Machine-learning estimates, not calculations

1. corundum (aluminum oxide), Feᵢ–Mnᵢ center: surrogate HSE (remark: shallow levels aren't counted) (+7/+6) level relative to the valence band maximum 0.11 eV
2. rutile GeO2 [P42/mnm], Ca on Ge's site next to Ga on Ge's site: ML-estimated HSE (remark: shallow levels aren't counted) (+1/0) level relative to the valence band maximum 0.39 eV
3. rutile SnO2 [P42/mnm], Mg on Sn's site next to Zn on Sn's site: ML-HSE (remark: shallow levels aren't counted) (-1/-2) level relative to the valence band maximum 1.53 eV
4. HfSiO4 [I41/amd], vacancy of Si next to interstitial vanadium (V, which isn't a vacancy): ML-HSE (remark: shallow levels aren't counted) (+3/+2) level relative to the valence band maximum 0.34 eV
5. hafnia [Pca2₁, no. 29], Sc_Hf–Se_O center: surrogate HSE (remark: shallow levels aren't counted) (+7/+5) level relative to the valence band maximum 0.64 eV
6. β-Ga2O3 [C2/m], P on O's site next to Ta on Ga's site: estimated HSE (remark: shallow levels aren't counted) (+7/+5) level relative to the valence band maximum 0.96 eV
7. quartz (silicon dioxide) [P3₂21, no. 154], Ga_Si–Sr_Si center: ML-predicted HSE (remark: shallow levels aren't counted) acceptor ionization energy (0/-1) 2.25 eV
8. wurtzite AlN [P63mc], O on N's site next to Ta on Al's site: estimated HSE (remark: shallow levels aren't counted) (-1/-2) level relative to the valence band maximum 5.51 eV
9. HZO [Pc, no. 7], In_Zr–In_Zr center, compositionally ordered alloy: ML-predicted HSE (remark: shallow levels aren't counted) (0/-2) level relative to the valence band maximum 1.19 eV
10. diamond cubic Si [Fd-3m], As on Si's site next to interstitial Mn: ML-HSE (remark: shallow levels aren't counted) (+2/+1) level relative to the valence band maximum 0.58 eV
11. 2H-MoS2 [P63/mmc], C on S's site next to interstitial Fe: ML-HSE (remark: shallow levels aren't counted) (+1/0) level relative to the valence band maximum 0.25 eV
12. rhombohedral LAO [R3̄c, no. 167], Be_Al–Ga_La center: ML-estimated HSE (remark: shallow levels aren't counted) (-1/-3) level relative to the valence band maximum 4.69 eV
13. zinc-blende ZnSe [F4̄3m, no. 216], Hᵢ–Oᵢ center: surrogate HSE (remark: shallow levels aren't counted) (+1/-1) level relative to the valence band maximum 1.81 eV
14. cubic Sc2O3 [Ia-3], As on Sc's site next to a vacancy of Sc: ML-predicted HSE (remark: shallow levels aren't counted) (+2/-1) level relative to the valence band maximum 1.39 eV
15. 4H-silicon carbide, vanadium atom occupying a silicon lattice site paired with the lithium interstitial: ML-predicted HSE (remark: shallow levels aren't counted) (+1/0) level relative to the valence band maximum 1.37 eV
16. sinoite (disilicon dinitride oxide), Lu_Si–Liᵢ center: ML-predicted HSE (remark: shallow levels aren't counted) (+1/0) level relative to the valence band maximum 0.7 eV
17. hexagonal lanthana [P3̄m1, no. 164], C_La–Sr_La center: surrogate HSE (remark: shallow levels aren't counted) (+3/+2) level relative to the valence band maximum 0.45 eV
18. monoclinic zirconium dioxide, S_O–Clᵢ center: surrogate HSE (remark: shallow levels aren't counted) (+1/0) level relative to the valence band maximum 2.64 eV
19. magnesia [Fm3̄m, no. 225], V_O–V_O center: ML-HSE (remark: shallow levels aren't counted) (+1/0) level relative to the valence band maximum 3.91 eV
20. hexagonal boron nitride, Re_B–Hᵢ center: surrogate HSE (remark: shallow levels aren't counted) (+3/+1) level relative to the valence band maximum 0.39 eV
21. cubic diamond (carbon), Si_C–Te_C center: ML-estimated HSE (remark: shallow levels aren't counted) (+1/0) level relative to the valence band maximum 3.19 eV
22. bixbyite In2O3 [Ia-3], interstitial Mn next to interstitial O: estimated HSE (remark: shallow levels aren't counted) (+1/0) level relative to the valence band maximum 2.42 eV
23. zircon-type ZrSiO₄, B_Si–Cl_O center: surrogate HSE (remark: shallow levels aren't counted) (+2/+1) level relative to the valence band maximum 0.41 eV
24. wurtzite gallium(III) nitride, Crᵢ–Liᵢ center: ML-predicted HSE (remark: shallow levels aren't counted) (+2/+1) level relative to the valence band maximum 2.17 eV